Predictions of a model fitted to DFT for real and hypothetical materials (not first-principles results).

- YI3(0001) on top of Cu2ZnSnS4(001): ML-r2SCAN+rVV10 interfacial dipole energy -0.60 eV
- P63/mmc PtSb(10-10) on Fd-3m MgSc2S4(110): ML-r2SCAN+rVV10 interfacial dipole energy -0.11 eV
- P-3m1 MgBr2(0001) on I4/mmm Ca4As2O(001): ML-r2SCAN+rVV10 interfacial dipole energy -0.21 eV
- AlN(11-20) on top of hexagonal MoS2(0001): ML-r2SCAN+rVV10 interfacial dipole energy 0.18 eV
- RuO2(100) on top of SiC2N4(111): ML-r2SCAN+rVV10 interfacial dipole energy 0.45 eV
- CaAgAs(0001) on top of PrOCl(001): ML-r2SCAN+rVV10 interfacial dipole energy -0.16 eV
- Fm-3m VN(100) on Cmce P(010): ML-r2SCAN+rVV10 interfacial dipole energy -0.65 eV
- InGaAs2(100) [zincblende (110)] on top of BeTe(110): ML-r2SCAN+rVV10 interfacial dipole energy -0.03 eV
- I4/mcm Nb5Ge3(211) on P3221 SiO2(01-11): ML-r2SCAN+rVV10 interfacial dipole energy -1.59 eV
- R-3m NaTmS2(0001) on I4/mmm Li2CN2(101): ML-r2SCAN+rVV10 interfacial dipole energy -1.27 eV
- CaIn2P2(0001) on top of CaBr2(010): ML-r2SCAN+rVV10 interfacial dipole energy -0.32 eV
- Na2O(111) on top of BaSiF6(10-10), coincidence cell 2: ML-r2SCAN+rVV10 interfacial dipole energy -0.93 eV
- BaWO4(101) on top of KCl(100): ML-r2SCAN+rVV10 interfacial dipole energy -0.59 eV
- BiI3(0001) on top of Al5C3N(0001): ML-r2SCAN+rVV10 interfacial dipole energy -0.03 eV
- Bi3Se4(0001) on top of TiCoSb(110): ML-r2SCAN+rVV10 interfacial dipole energy 0.69 eV
- Ba2ZnSb2(010) on top of SnSe(100) (Pnma): ML-r2SCAN+rVV10 interfacial dipole energy -1.09 eV
- BeO(11-20) on top of Te(10-10): ML-r2SCAN+rVV10 interfacial dipole energy 0.07 eV
- AgCl(110) on top of Bi2O2Te(101): ML-r2SCAN+rVV10 interfacial dipole energy 1.65 eV
- Pbca HfO2(010) on R-3 CaSnO3(0001): ML-r2SCAN+rVV10 interfacial dipole energy 3.63 eV
- Si3Ge(112) [diamond structure (110)] on top of Lu2SiO5(10-1): ML-r2SCAN+rVV10 interfacial dipole energy 1.25 eV
- I4/mmm Ba2PbO4(001) on P4/nmm SnO(001): ML-r2SCAN+rVV10 interfacial dipole energy -0.66 eV
- Fddd TiGe2(010) on Cmcm InVO4(010): ML-r2SCAN+rVV10 interfacial dipole energy -1.91 eV
- Fm-3m TiN(100) on C2/c Bi2Se3O10(110): ML-r2SCAN+rVV10 interfacial dipole energy -1.49 eV
- Bi2In4S9(001) on top of AgAlS2(110): ML-r2SCAN+rVV10 interfacial dipole energy -0.78 eV
- Pd(100) on top of In2Ge2O7(110): ML-r2SCAN+rVV10 interfacial dipole energy -0.34 eV
- FeCo(110) on top of OsAs2(010): ML-r2SCAN+rVV10 interfacial dipole energy 0.24 eV
- Mo2N(001) on top of InGaP2(100) [zincblende (110)]: ML-r2SCAN+rVV10 interfacial dipole energy -0.98 eV
- C2/c YNbO4(010) on Pbcm CaNb2O4(010): ML-r2SCAN+rVV10 interfacial dipole energy 1.22 eV
- tetragonal HfO2(100) on top of YCuO2(11-20): ML-r2SCAN+rVV10 interfacial dipole energy 0.36 eV
- P21/m ZrTe3(001) on Ia-3 Dy2O3(110): ML-r2SCAN+rVV10 interfacial dipole energy 0.27 eV
- CoAl(110) on top of Pd3P2S8(0001): ML-r2SCAN+rVV10 interfacial dipole energy -0.27 eV
- P-1 CaGe2O5(010) on P42/mnm TiO2(110): ML-r2SCAN+rVV10 interfacial dipole energy -0.48 eV